The following values are all machine-learning estimates of the named functional's results, rather than calculations or measurements. Some random noise has been added.

We report the ML-HSE06 neutral-interstitial binding energy for the defect in Ge made by adding an extra Pd atom between lattice sites to a vacant site bordered by three Sn in substitutional positions as 2.4 eV.
Within ML-r2SCAN, the relaxed interfacial work of separation for Pt3Sn(111) in contact with O-ended delafossite-type PdCoO2(0001) across an interface containing Mn at an areal density of 3.4 nm^-2 (remark: not checked against measurements) comes to about 1.77 J/m2.
Here the complex binding energy (sum of the two neutral formation energies minus that of the neutral pair) for the nearest-neighbour configuration of the Mo interstitial and an extra Hf atom between lattice sites in GaN is given by ML-HSE06 as 2.5 eV.
For the Sc_i defect held at a vacancy with three Se on neighbouring lattice sites in Si (remark: all defects neutral), ML-HSE06 gives the incremental interstitial binding energy as 2.1 eV.
The film-substrate work of separation (including relaxation, with the impurity remaining on the surface where it is more stable) for Ag(111) on Ca-ended orthorhombic perovskite-type CaTiO3(010) with 4.3e14 atoms/cm² of H trapped beneath the film (remark: not checked against measurements), according to ML-r2SCAN, is about 0.68 J/m2.
Result for Ir(111) deposited over O at a coverage of 0.44 ML on β-YF3-type YF3(111) (remark: not checked against measurements), ML-r2SCAN level, film-substrate work of separation (including relaxation, with the impurity remaining on the surface where it is more stable): 0.10 J/m².
For the work of separation for the Mo(110)/CaO(110) (rock salt structure) interface with F at a coverage of 0.89 ML (remark: not checked against measurements), the ML-r2SCAN value is 1.5 J/m².
In this work, the interface segregation energy (referenced to the dopant inside the semiconductor, negative if the best interface site attracts it) for the Cu_i defect at the plane of contact between Os (hcp) and Si(111) (remark: an idealized interface) at the ML-r2SCAN level is -1.0 eV.
Result for Cu(111) on tugarinovite-type MoO2(100) with 8.5e14 Cl atoms per square centimetre where the two meet (remark: this method has passed no lab check, and failed one on pairs that react), ML-r2SCAN+rVV10 level, impurity-modified work of separation: about 0.8 J/m2.
The ML-HSE06 result for the neutral-pair binding energy of a defect pair in HfZrO4 (Pc) with Ta on the Zr sublattice next to Fe at an interstitial site is 0.48 eV.
The binding energy (neutral pair relative to its separate neutral parts, positive if bound) that ML-HSE06 assigns to SiGe, ordered as zinc blende (the real alloy is random) with the As-on-Si substitution sitting right next to Co at an interstitial site is about 0.47 eV.
ML-r2SCAN predicts the segregation energy (best interface site versus semiconductor bulk, negative values favour pile-up) for P occupying one Si site at the junction of Lu and SiGe(001) (remark: an idealized interface) to be -2.4 eV.
We report the ML-r2SCAN relaxed adhesion energy (work per area to split the interface, minimized over which surface keeps the impurity) for Ir(111)/V-ended VB2(0001) (aluminium diboride structure) with a sheet density of 5.6e14 C atoms per cm² between film and substrate (remark: not checked against measurements) as 4.44 J/m2.
Property: association energy (energy released on pairing, with all species neutral); system: SiGe containing the Ge monovacancy and Mn substituting for Ge as nearest neighbours; ML-HSE06 value: about 0.4 eV.
Result for a film of Rh(111) on MnP-type PtSi(011) with Ti at an areal density of 11.6 nm^-2 at the interface (remark: not checked against measurements), ML-r2SCAN level, interfacial work of separation (both surfaces relaxed, impurity retained by the one that binds it more strongly): 3.77 J/m2.
For reference, the ML-r2SCAN relaxed work of separation (impurity left on the energetically preferred surface) for the interface between Ca(111) and Sc2O3(110) (bixbyite structure) containing a sheet density of 1.3e15 Si atoms per cm² (remark: not checked against measurements) is 0.7 J/m2.
